Surrogate-model predictions

Compound & Symmetry & System & Method & Result \\
\hline
h-BN & - & F on N's site next to Li on B's site & ML-HSE06 & binding energy, neutral complex from neutral partners 7.18 eV \\
3C-SiC & - & first-neighbour pair formed by interstitial N and a single Hf atom replacing Si & ML-predicted HSE06 & binding energy of the pair in charge state +2 0.65 eV \\
alpha-quartz SiO2 & P3221 & Zn_Si substitutional defect as a nearest neighbour of Fe occupying one Si site & ML-HSE06 & energy lowering upon pairing, Fe_Si(-1) + Zn_Si(-2) → Fe_Si–Zn_Si(-3) -1.81 eV \\
α-SnO & P4/nmm & complex of magnesium in place of one tin atom and strontium replacing a tin atom & surrogate HSE06 & binding energy (positive if they attract) (Fermi level at mid-gap) 0.14 eV \\
rutile SnO2 & - & complex of a single In atom replacing Sn and In on the Sn sublattice at nearest-neighbour separation & estimated HSE06 & complex binding energy for total charge +1 0.6 eV \\
Hf0.5Zr0.5O2 in hafnia's polar orthorhombic form, with Hf and Zr in alternate (001) planes & - & single Zn atom replacing Hf next to Ga substituting for O & ML-HSE06 & binding energy (positive if they attract) (Ga_O(-2) + Zn_Hf(-2) → Ga_O–Zn_Hf(-4)) 0.19 eV \\
wurtzite GaN & - & Ga_i defect directly beside Cl substituting for N & ML-predicted HSE06 & E_B (neutral) 0.68 eV \\
β-Ga2O3 & - & substitutional N on the O site as a nearest neighbour of the Cl_i defect & estimated HSE06 & binding energy of the +4 complex -0.35 eV \\
quartz-type GeO2 & - & substitutional Ag on the Ge site directly beside one Sn atom in place of a host Ge atom & ML-estimated HSE06 & binding energy, neutral complex from neutral partners 0.33 eV \\
zinc-blende GaAs & - & single Al atom replacing Ga and Ti substituting for Ga side by side & estimated HSE06 & energy released by the reaction Al_Ga(0) + Ti_Ga(0) → Al_Ga–Ti_Ga(0) -0.01 eV \\
monoclinic HfO2 & - & Nb atom occupying a Hf site paired with a Cu atom at an interstitial site & ML-HSE06 & binding energy (Fermi level at the host's own trapped hole's level) -0.8 eV \\
crystalline InGaZnO4, with Ga and Zn ordered in rows & - & Re_In-V_O pair & surrogate HSE06 & binding energy when E_F lies at the valence band's top -1.77 eV \\
zinc-blende SiGe & F-43m & As at a Ge site paired with C in place of one Si atom, an ordered alloy & estimated HSE06 & binding energy (attraction positive) for As_Ge(+1) + C_Si(0) + e⁻ → As_Ge–C_Si(0) 0.06 eV \\
MgO & Fm-3m & substitutional As on the O sublattice paired with Li on the Mg site & ML-predicted HSE06 & reaction energy gain for As_O(+1) + Li_Mg(-1) → As_O–Li_Mg(0) 1.13 eV \\
hafnon, HfSiO4 & - & first-neighbour pair formed by the S_O substitutional defect and substitutional Ti on the Si site & surrogate HSE06 & energy released by the reaction S_O(0) + Ti_Si(0) → S_O–Ti_Si(0) 0.32 eV \\
alpha-Al2O3 & - & O vacancy directly beside the I-on-O substitution & ML-estimated HSE06 & association energy for I_O(-1) + v_O(-2) → I_O–v_O(-3) 2.23 eV \\
ZrSiO4 & I41/amd & Co at an interstitial site next to one C atom in place of a host Zr atom & estimated HSE06 & binding energy (positive if they attract) (C_Zr(-3) + Co_i(-1) → C_Zr–Co_i(-4)) 3.55 eV \\
zinc-blende InP & - & complex of a Ge_In substitution and a missing In atom & estimated HSE06 & binding energy of the pair in charge state -2 0.94 eV \\
monoclinic ZrO2 & P21/c & nearest-neighbor pair of Ta in place of one Zr atom and a S atom occupying an O site & ML-predicted HSE06 & stabilization energy of the pair in S_O(+2) + Ta_Zr(+1) → S_O–Ta_Zr(+3) -0.34 eV \\
diamond cubic Si & - & interstitial Fe beside Te in place of one Si atom & surrogate HSE06 & stabilization energy of the pair in Te_Si(0) + Fe_i(0) → Te_Si–Fe_i(0) 0.43 eV \\
wurtzite ZnO & P63mc & Si in place of one O atom paired with a H atom at an interstitial site & ML-estimated HSE06 & binding energy (positive if they attract) (Si_O(+4) + H_i(+1) → Si_O–H_i(+5)) -1.1 eV \\
bixbyite Y2O3 & - & germanium on the yttrium site next to an extra, interstitial nickel atom & ML-predicted HSE06 & binding energy of the pair in charge state -2 1.21 eV \\
fluorite CeO2 & - & nitrogen atom at an interstitial site beside oxygen replacing a cerium atom & ML-predicted HSE06 & binding energy (attraction positive) for O_Ce(0) + N_i(+1) → O_Ce–N_i(+1) 2 eV \\
bulk 2H-WSe2 & - & complex of a vacancy on the Se sublattice and C occupying one Se site at nearest-neighbour separation & ML-estimated HSE06 & binding energy (positive if they attract) (between neutral defects) 1.08 eV \\
In0.5Ga0.5As, with In and Ga in alternate (001) planes (the real alloy is mostly random) & - & substitutional Ge on the Ga sublattice beside substitutional F on the As sublattice & surrogate HSE06 & binding energy evaluated at the valence band's top -0.48 eV \\
sinoite (Si2N2O) & - & chlorine on the nitrogen site next to the oxygen vacancy & surrogate HSE06 & charge-neutral pair binding energy 0.81 eV \\
wurtzite AlN & P63mc & Ti atom occupying an Al site beside C at an Al site & estimated HSE06 & binding energy associated with C_Al(+1) + Ti_Al(+1) → C_Al–Ti_Al(+2) -0.01 eV \\
germanium & - & C_Ge-Be_i pair & surrogate HSE06 & Fermi-level-dependent binding energy at the conduction band's bottom 0.95 eV \\
C-type Sc$_{2}$O$_{3}$ & - & complex of vanadium at an interstitial site and Sn incorporated on the Sc sublattice & ML-predicted HSE06 & E$_{bind}$ (Sn$_{\mathrm{Sc}}$′ + vanadium$_{\mathrm{i}}^{•}$ -> (Sn$_{\mathrm{Sc}}$–vanadium$_{\mathrm{i}}$)$^{×}$, positive = bound) 1.03 eV \\
hexagonal lanthanum(III) oxide & P-3m1 & carbon dopant on an oxygen site next to a vanadium interstitial defect & surrogate DFT-HSE06 & E_b (positive if bound) for Fermi energy at mid-gap 0.58 eV \\
zinc-blende ZnS & F-43m & vacancy of S next to interstitial Li & ML-HSE06 & fixed-charge binding energy for v_S(-2) + Li_i(+1) → v_S–Li_i(-1) 1.97 eV \\
bulk 2H-MoS2 & - & hydrogen atom at an interstitial site paired with an O_i interstitial & ML-HSE06 & binding energy (positive if they attract) (between neutral defects) 0.31 eV \\